Calculated results with some random noise added

We ran approximate HSE06 on the O_i defect as a nearest neighbour of the Ga-on-Zn substitution in crystalline InGaZnO4, with Ga and Zn ordered in rows and found that its defect-pair binding energy for Ga_Zn(+1) + O_i(-2) → Ga_Zn–O_i(-1) is 1.21 eV.
When C on Si's site next to interstitial N in 4H-SiC is calculated with approximate HSE06 (remark: C_Si–N_i(-1) can rearrange into a lower defect; C_Si–N_i can rearrange into a lower defect; N_i can rearrange into a lower defect), the complex binding energy for total charge -1 is 1.6 eV.
We ran approximate HSE06 on Al on In's site next to N on O's site in bixbyite In2O3 in Ia-3 and found that its binding energy with pair and constituents neutral is 0.08 eV.
When a complex of a Pt atom occupying a Si site and an O interstitial in diamond cubic Si in Fd-3m is calculated with approximate HSE06, the binding energy (positive if they attract) (Fermi level at the conduction band's bottom) is 0 eV.
We ran approximate HSE06 on the Hf-on-Al substitution paired with a single H interstitial at nearest-neighbour distance in wurtzite AlN and found that its complex binding energy for total charge +2 is -0.36 eV.
We ran approximate HSE06 on substitutional Ti on the Mg site immediately neighbouring a single Ga atom replacing Mg in MgO in Fm-3m and found that its energy released by the reaction Ga_Mg(+1) + Ti_Mg(+1) → Ga_Mg–Ti_Mg(+2) is -0.64 eV.
We ran approximate HSE06 on the first-neighbour pair formed by an interstitial H atom and Ga at a site normally held by Hf in Hf0.5Zr0.5O2 in hafnia's polar orthorhombic form, with Hf and Zr in alternate (001) planes and found that its energy released by the reaction Ga_Hf(0) + H_i(+1) → Ga_Hf–H_i(+1) is 0.23 eV.
We ran approximate HSE06 on the Sn_Ga-V_O pair in β-Ga2O3 and found that its charge-neutral pair binding energy is 0.69 eV.
We ran approximate HSE06 on Be occupying one B site directly beside B substituting for N in bulk hexagonal BN and found that its binding energy in the neutral charge state is 2.23 eV.
When Zr replacing a Hf atom next to a H interstitial in HfO2 in Pca21 is calculated with approximate HSE06, the stabilization energy of the pair in Zr_Hf(0) + H_i(-1) → Zr_Hf–H_i(-1) is 0.07 eV.
When a complex of C on the Ga site and C on the Ga site in wurtzite GaN is calculated with approximate HSE06, the fixed-charge binding energy for C_Ga(+1) + C_Ga(+1) + e⁻ → C_Ga–C_Ga(+1) is 1.65 eV.
We ran approximate HSE06 on one Zr atom in place of a host Al atom in the first coordination shell of F occupying one O site in alpha-Al2O3 (remark: some electrons of F_O–Zr_Al(-3) may be the host's own) and found that its binding energy (Fermi level at the conduction band's bottom) is 2.94 eV.
When the first-neighbour pair formed by N substituting for P and the N_P substitutional defect in zinc-blende GaP in F-43m is calculated with approximate HSE06, the binding energy for all-neutral constituents is -0.4 eV.
We ran approximate HSE06 on the N-on-O substitution as a nearest neighbour of the H_i defect in alpha-quartz GeO2 in P3121 and found that its defect-pair binding energy for N_O(+1) + H_i(+1) → N_O–H_i(+2) is -0.62 eV.
When the nearest-neighbour configuration of the N-on-As substitution and Sn occupying one Ga site in zinc-blende GaAs is calculated with approximate HSE06, the binding energy with the Fermi level at the valence band's top is -0.28 eV.
We ran approximate HSE06 on the P_Si-F_i complex in α-quartz SiO2 in P3221 (remark: P_Si–F_i(0) is lower with its parts further apart; F_i can rearrange into a lower defect) and found that its fixed-charge binding energy (q = 0) is 1.31 eV.
When substitutional Si on the Zr site paired with Mg on the Zr sublattice at nearest-neighbour distance in monoclinic ZrO2 is calculated with approximate HSE06 (remark: the host may rearrange around Mg_Zr–Si_Zr(0)), the charge-conserving binding energy for Mg_Zr(0) + Si_Zr(0) → Mg_Zr–Si_Zr(0) is 1.24 eV.
When Si in place of one Zn atom next to a V_O vacancy in B4 ZnO is calculated with approximate HSE06, the complex binding energy for total charge +2 is -1.07 eV.
We ran approximate HSE06 on Hf replacing an Y atom beside Ca at an Y site in bixbyite Y2O3 and found that its binding energy (positive if they attract) (between neutral defects) is 4.75 eV.
When a complex of fluorine replacing an oxygen atom and hafnium replacing a lanthanum atom in hexagonal La2O3 is calculated with approximate HSE06, the binding energy at E_F = the host's own trapped hole's level is -0.08 eV.
When Al on C's site next to interstitial C in diamond is calculated with approximate HSE06, the binding energy of the pair in charge state -1 is 1.2 eV.
When N at an O site beside N at an O site in ZrSiO4 in I41/amd is calculated with approximate HSE06, the fixed-charge binding energy for N_O(0) + N_O(0) → N_O–N_O(0) is 1.27 eV.
We ran approximate HSE06 on the F interstitial next to one F atom in an interstitial position in diamond-cubic Ge and found that its binding energy with pair and constituents neutral is 0.99 eV.